Please note that all values here are machine-learned estimates of the indicated method's results, not actual calculations or measurements. Some random noise has been added.

Surrogate HSE06 association energy (energy released on pairing, with all species neutral) for a complex of the Li_Ge substitutional defect and the O_Si substitutional defect at nearest-neighbour separation in SiGe, ordered as zinc blende (the real alloy is random): 3.4 eV.
In the surrogate HSE06 description of ZrSiO4 containing the Mn_i defect and interstitial Ti as nearest neighbours, the neutral complex binding energy is about 0.43 eV.
Density functional theory with surrogate HSE06 puts the pair binding strength (energy by which the neutral pair lies below its separate neutral constituents) for an extra F atom between lattice sites and Nb substituting for Ca side by side in CaF2 at 7.7 eV.
As for the Nb_i defect paired with Ge at a site normally held by Ca at nearest-neighbour distance in CaF2 (Fm-3m), the neutral binding energy (referenced to the two isolated neutral defects, positive if pairing is favoured) with surrogate HSE06 comes out at 1.9 eV.
The surrogate r2SCAN+rVV10 number for the impurity-modified work of separation of the In(101)/B-ended aluminium diboride-type VB2(0001) stack with an amount of Cl equivalent to 1.14 ML between the layers (remark: this method has passed no lab check, and failed one on pairs that react) is 0.4 J/m².
Our surrogate HSE06 estimate of the binding energy of the added interstitial for the defect in Ge (Fd-3m) made by adding one Li atom in an interstitial position to a vacancy decorated with two Ga on adjacent substitutional sites (remark: all defects neutral) is 1.4 eV.
At the surrogate r2SCAN level, the dopant segregation energy for an interface between Rh2Si and SiGe(001) containing Bi occupying one Si site (remark: an idealized interface) is -1.57 eV.
The surrogate HSE06 defect-pair binding energy for the B_i defect next to the vanadium interstitial in bulk hexagonal BN (remark: all defects neutral) is 3.1 eV.
The value we adopt for the surrogate HSE06 pair binding strength (energy by which the neutral pair lies below its separate neutral constituents) of the 1NN complex of La at a site normally held by Ge with interstitial Sc in SiGe, ordered as zinc blende (the real alloy is random) is 2.6 eV.
For the W(110)/LaScO3(100) (orthorhombic perovskite structure) junction incorporating N at 13.1 atoms per nm² (remark: not checked against measurements), we find the surrogate r2SCAN relaxed work of separation (cost per unit area of detaching the film, with the impurity on the more favourable face) to be 0.3 J/m².
What does surrogate HSE06 give for the binding energy of the Pd_i defect in the first coordination shell of substitutional Na on the Si site in SiGe, ordered as zinc blende (the real alloy is random) (remark: all defects neutral)? 2.4 eV.
As for vanadium at a site normally held by W adjacent to Pd substituting for W in bulk 2H-WSe2, the pair dissociation energy (energy needed to split the neutral pair into isolated neutral defects) with surrogate HSE06 comes out at 0.58 eV.
Note that the surrogate HSE06 binding energy (energy released when two neutral defects form a neutral pair) for a single Au atom replacing Al with Ti at a site normally held by Al as its nearest neighbour in α-Al2O3 is 5.3 eV.
Q: What is the surrogate r2SCAN segregation energy per atom (most stable interface position minus a position inside the semiconductor) for the Zn interstitial at the interface that Si(001) forms with Re (remark: an idealized interface)? A: -2.1 eV.
Surrogate r2SCAN+rVV10 puts the relaxed film-substrate work of separation for B-ended aluminium diboride-type VB2(0001) coated with Ir(111), with 1.9 Cl atoms per square nanometre at the boundary (remark: this method has passed no lab check, and failed one on pairs that react) at about 1.81 J/m².
In the case of a single Au atom replacing Ge paired with a substitutional S atom at nearest-neighbour distance in germanium, the neutral-state binding energy from surrogate HSE06 is 1.6 eV.
The predicted pair binding energy for vanadium at an interstitial site and an interstitial Ti atom side by side in germanium (remark: all defects neutral), using surrogate HSE06, is about 1.5 eV.
